Predictions of a model fitted to DFT for real and hypothetical materials (not first-principles results):

Compound & Symmetry & Method & Hole mass [m_e] \\
\hline
BrFFrH & Cc & ML-r2SCAN+rVV10 & 3.3 \\
Br2K8O3 & C2/m & ML-r2SCAN+rVV10 & 12.2 \\